The numbers that follow are not calculations or measurements: all are machine-learned estimates of what the specified method would give. Some random noise has been added.

At the estimated DFT-HSE06 level, the binding energy for neutral pair from neutral constituents (energy released on pairing) for Mo on Zn's site next to interstitial Zn in wurtzite ZnO (P63mc) is -0.14 eV.
For the association energy (neutral pair from neutral constituents, positive if bound) for Hf_{i}–W_{i} in bromellite (BeO), the estimated DFT-HSE06 value is 0.6 eV.
For the TiAl(101)/CaF2(111) junction incorporating N at an areal density of 8.9 nm^-2 (remark: not checked against measurements), the work of separation (relaxed, with the impurity staying on whichever surface gives the lower energy) expected from estimated DFT-r2SCAN is about 0.4 J/m².
Evaluating the binding energy E_b (positive if bound) for neutral pair from neutral constituents for the Al(i)-Mo(i) complex in elemental silicon-I with estimated DFT-HSE06 gives 1.14 eV.
According to estimated DFT-HSE06, the binding energy (positive if they attract) (between neutral defects) for a vacancy–Br defect pair (V_O–Br_O) in bixbyite In2O3 (Ia-3) equals about 0.15 eV.
System: an interface between YGa6 and SiGe(001) containing the Mg-on-Si substitution (remark: an idealized interface); functional: estimated DFT-r2SCAN; interfacial segregation energy (energy at the preferred interface site, taking the semiconductor interior as zero): -2.0 eV.
Here the E_bind (neutral defects, isolated defects minus complex) for interstitial C next to interstitial Cr in wurtzite GaN (P63mc) is given by estimated DFT-HSE06 as 3.48 eV.
According to estimated DFT-r2SCAN, the dopant segregation energy (best interface site relative to the semiconductor interior, negative if the interface is preferred) for C at a site normally held by Ge at the buried interface of PdGe (MnP type)-covered Ge(111) (remark: an idealized interface) equals -0.7 eV.
This section concerns Al on a host lattice site at the buried interface of YIr2-covered Ge(110) (remark: an idealized interface), whose interfacial segregation energy in estimated DFT-r2SCAN is -0.69 eV.
Evaluating the interfacial segregation energy (energy at the preferred interface site, taking the semiconductor interior as zero) for the S_Si substitutional defect at the interface between LaOs2 and Si(111) (remark: an idealized interface) with estimated DFT-r2SCAN gives about -2.5 eV.
Within the estimated r2SCAN+rVV10 approximation, the separation energy per unit area (after relaxation, impurity kept on the side that minimizes the energy) for the Zn(0001)/NbB(111) interface with 7.3 atoms of S per square nanometre (remark: this method has passed no lab check, and failed one on pairs that react) takes the value 0.5 J/m².
With exchange and correlation described by estimated r2SCAN+rVV10, the relaxed work of separation for NiAl(110)/Ni2Si(210) with an amount of B equivalent to 0.64 ML between film and substrate (remark: this method has passed no lab check, and failed one on pairs that react) is 3.42 J/m².
